Estimated by a model fitted to DFT

[surrogate HSE06] monoclinic HfO2, substitutional Re on the Hf site adjacent to substitutional Mg on the Hf site (remark: shallow levels aren't counted): transition level above valence band (-1/-2) = 4.2 eV